Rough figures, taken from calculations and perturbed at random

approximate HSE06 gives a nearest-neighbor pair of yttrium at a hafnium site and yttrium at a hafnium site in polar orthorhombic HfO2 (remark: the host may rearrange around Y_Hf–Y_Hf(+2); the host may rearrange around Y_Hf–Y_Hf(+1)) a +2/+1 level relative to the VBM of 0.15 eV.
approximate HSE06 gives the Ta_Zr-Y_Zr pair in monoclinic ZrO2 an energy of the +1/0 transition above the valence band top of -0.59 eV.